ML-r2SCAN meta-GGA predicts that CuLaTa (P6̄2m) has a shear modulus of 25 GPa.
ML-r2SCAN+rVV10 gives amorphous Si-B-W-O-N (cation ratio Si:B:W = 55:30:15, N/(N+O) = 0.46) (remark: a learned potential made the glass) a formation energy of -1.8 eV/atom.
ML-HSE06 + SOC gives the Ge₀.₈₄₃₇₅Si₀.₁₅₆₂₅/ZnSe heterojunction, pseudomorphic on InP(110) (remark: this method failed a lab check) an electron barrier from the first layer into the second of 0.3 eV.
ML-r2SCAN meta-GGA predicts that InLa₅Ni₃ (P6₃/mcm) has an estimated band gap of 0.0 eV.